potassium lutetium double molybdate (space group P2/c), 300 K
functional: ML-r2SCAN
lattice thermal conductivity (kL): 1.43 W m-1 K-1